CrB-type VB(111)–K(110) interface
functional: ML-r²SCAN+rVV10
metal–substrate distance: 2.6 Å

Cu2V6O13 [C2/m]
functional: ML-DFT-r2SCAN
energy by which FM order is favored over the best competing order: 4 meV per magnetic atom

LiAcTaN3 [Cmcm]
functional: ML-DFT-r2SCAN
r2SCAN gap without SOC: 0.7 eV

Ga3YbF7 [Cmmm]
functional: ML-DFT-r2SCAN
plasma frequency along the direction where it is highest: 1.8 eV

MgInLaS4 [Imma]
functional: ML-r²SCAN+SOC
coefficient α of the linear-in-k spin splitting in the conduction band: 0.000 eV Å

Mg6Ni5Ga [Immm]
functional: ML-DFT-r2SCAN
solar absorptance αs (opaque): 33 %

Hf2ZrAgN [P4/mmm]
functional: ML-DFT-r2SCAN
interband part of Im ε(ω) at a photon energy of 1.5 eV: 21

La2Co4GaHg [P-3m1]
functional: ML-DFT-r2SCAN
optical dielectric constant (real part, 633 nm): -3

AgCoCu [Pnma]
functional: ML-DFT-r2SCAN
Poisson ratio: 0.35

LiPt7O12 [Im-3], neutral lithium vacancy, Li-rich chemical potentials
functional: ML-r²SCAN+U
formation energy without structural relaxation: 2.8 eV

RbBaBi [P-1], absolute temperature 300 K
functional: ML-DFT-r2SCAN
ω at 50% κph accumulation: 19 cm⁻¹

LiInSb4 [F222]
functional: ML-r²SCAN+rVV10
electron effective mass along the c axis: 0.25 m_e